Approximate values from a learned model (not calculations)

We ran ML-DFT-r2SCAN on orthorhombic diyttrium dioxide sulfide (Y2O2S) (space group Immm, orthorhombic) and found that its bulk modulus is 101 GPa.
When tetragonal Fe-Pt-Be compound FePt3Be2 (space group P4/mmm, tetragonal) is calculated with ML-DFT-r2SCAN, the bulk modulus is 224 GPa.